At the ML-DFT (r2SCAN) level, a Vac_Al^× center in ZnGaAl4 in P2_1/m (Al-rich) shows a defect formation enthalpy ΔH_f of 0.30 eV.